Learned estimates of DFT results for materials that may not exist:

Compound; Functional; Remark; Work of adhesion (W_ad) [J/m2]
bilayer of HgSe2Br2; ML-r²SCAN+rVV10; this method failed a lab check; 0.263
bilayer of P2Te2S; ML-r²SCAN+rVV10; this method failed a lab check; 0.321